Learned estimates of DFT results for known or invented materials (not first-principles results).

orthorhombic B3 La1 Mg1 O7 (Cmme, No. 67); ML-r2SCAN and HSE06; reflectance below the gap: 0.08
Cs2TiO3 (Cmcm); ML-DFT (r2SCAN); reflectance below the gap: 0.09
monoclinic ordered Ca0.5Sr0.5CrO4 (C2/m, No. 12); ML-hybrid DFT (HSE06); reflectance below the gap: 0.07
monoclinic Cl6 Fe1 Na1 Rb3 (C2, No. 5); ML-r2SCAN+U+rVV10 and HSE06; reflectance below the gap: 0.052